Machine-learning estimates, not calculations

At the ML-predicted HSE06 level, a Mo atom occupying an In site next to a W atom occupying an In site in bixbyite In2O3 shows a binding energy for E_F pinned at the conduction band's bottom of -0.29 eV.
At the estimated r2SCAN level, the F_S-V_S pair with charge +1 in ZnS in F-43m (zinc-blende) shows a migration barrier of 2.33 eV.
At the ML-predicted HSE06 level, the Sn-on-C substitution next to an interstitial Cu atom in C in Fd-3m shows a binding energy (positive if they attract) (Sn_C(0) + Cu_i(+1) → Sn_C–Cu_i(+1)) of 0.01 eV.
At the estimated HSE06 level, the +1 state of interstitial Bi atoms in HfO2 (polar orthorhombic) shows a long-range migration barrier of 1.42 eV.
According to surrogate HSE06, a nearest-neighbor pair of an extra, interstitial H atom and Ag on the Zr site in Hf0.5Zr0.5O2 in hafnia's polar orthorhombic form, with Hf and Zr in alternate (001) planes has a pair binding energy for a Fermi level at mid-gap of 1.14 eV.
At the estimated HSE06 level, one Y atom in place of a host Zr atom directly beside Si substituting for O in monoclinic ZrO2 shows a binding energy associated with Si_O(-2) + Y_Zr(-1) → Si_O–Y_Zr(-3) of -0.49 eV.
According to estimated HSE06, a complex of a La atom occupying a Ga site and P at a N site in wurtzite GaN has a binding energy (positive if they attract) (La_Ga(+1) + P_N(0) → La_Ga–P_N(+1)) of 0.08 eV.
According to ML-predicted HSE06, the Ga_C-Be_i pair in 3C-SiC has a binding energy (positive if they attract) (Ga_C(-1) + Be_i(+2) → Ga_C–Be_i(+1)) of 1.89 eV.
At the estimated HSE06 level, a single Mo atom replacing In next to the P monovacancy in zinc-blende InP in F-43m (remark: shallow levels aren't counted) shows a position of the 0/-1 level above the VBM of 1.21 eV.
At the estimated r2SCAN level, Cu on the Cd site paired with a Cd vacancy in the -2 charge state in CdTe (zinc-blende) shows an activation energy for migration of 1.27 eV.
At the ML-estimated HSE06 level, W on Ti's site next to interstitial C in anatase (TiO2) (remark: shallow levels aren't counted) shows a thermodynamic 0/-1 level above the valence band of 3.55 eV.
At the ML-predicted HSE06 level, the Cu_La-Ga_Al complex in rhombohedral LaAlO3 in R-3c shows a binding energy (positive if they attract) (Cu_La(+2) + Ga_Al(0) → Cu_La–Ga_Al(+2)) of 0.24 eV.
According to surrogate HSE06, the nearest-neighbour pair of the Ag-on-Ga substitution and one W atom in place of a host Zn atom in crystalline InGaZnO4, with Ga and Zn ordered in rows (remark: shallow levels aren't counted) has a location of ε(+2/+1) above the valence band edge of 2.15 eV.
At the ML-predicted HSE06 level, Be on Y's site next to Hf on Y's site in cubic Y2O3 in Ia-3 (remark: shallow levels aren't counted) shows a (+1/0) level measured from the valence band maximum of 1 eV.
According to ML-estimated HSE06, substitutional Ti on the W site with one S atom in place of a host Se atom as its nearest neighbour in 2H-WSe2 in P63/mmc has a binding energy (positive if they attract) (Fermi level at the conduction band's bottom) of 0.07 eV.
According to ML-HSE06, Te in place of one O atom beside C replacing an O atom in alpha-Al2O3 in R-3c has a complex binding energy, C_O(+3) + Te_O(0) → C_O–Te_O(+3) of 2.16 eV.